| formula | space group | theory | remark | result |
|---|---|---|---|---|
| MgVSeO<sub>5</sub>H | P-1 | ML-r2SCAN+U | - | estimated band gap 3.02 eV |
| glassy 76.5SiO<sub>2</sub>-19.1B<sub>2</sub>O<sub>3</sub>-4.3Ta<sub>2</sub>O<sub>5</sub> (mol%) | - | ML-r2SCAN with HSE06's shift | a learned potential made the glass; this method failed a lab check | estimated Tauc gap 6.16 eV |
| FrSnCl3 | P21/c | ML-r2SCAN+rVV10 | without LO-TO splitting | highest zone-center phonon 275 cm⁻¹ |
| Sn<sub>12</sub>Ag<sub>4</sub>Ca | Im-3 | ML-r2SCAN | - | formation energy -0.01 eV per atom |